Crystal; Space group; Functional; Optical dielectric constant (real part, 633 nm)
Pd15Zn; P4/mmm; ML-r²SCAN; -16.1
Y3Fe2P3; Cmcm; ML-r²SCAN; 4.4
Mg12ZnIn3; P4/mmm; ML-r²SCAN; -30.0
Hf6MoZn5; Cmmm; ML-r²SCAN; 9.2
Y5In7GaAg; P-3m1; ML-r²SCAN; -3.5
Sc6SnSe3S2; C2/m; ML-r²SCAN; 0.8
CaNi4Sb12; Im-3; ML-r²SCAN; -2.4
PtCaAl2; Cmcm; ML-r²SCAN; -4.7
Ba4Sr3CaAg8Au8; P4/mmm; ML-r²SCAN+rVV10; -6.3
V5SnC2; I4/mcm; ML-r²SCAN; 1.5
Zr2C; I4_1/amd; ML-r²SCAN; 1.1
TbPt4Ag; Cmmm; ML-r²SCAN; -4.2
ScN2Zn2; Cmcm; ML-r²SCAN; 5.1
Mn2Pt3CuB4; P-4m2; ML-r²SCAN; 1.3
ZnGa3PdPt3Au12; P-43m; ML-r²SCAN; -8.7
SrVTi2; Amm2; ML-r²SCAN; 0.7
Ni3BTe; P21/m; ML-r²SCAN; -1.9
YHf2Pd9; P4/mmm; ML-r²SCAN; 26.0
Ag3Rh2Ga4; C2/m; ML-r²SCAN; -3.6
Mg4MnPdAu2; P4/mmm; ML-r²SCAN; -16.8
Ba3CuZn3Si2; P-62m; ML-r²SCAN; 2.0
La2PtMg4Ge3; P-4m2; ML-r²SCAN; 6.2
Ca2CuFe3Sb4; P-4m2; ML-r²SCAN; 5.1
Ca2Co2Ga; Immm; ML-r²SCAN; -0.8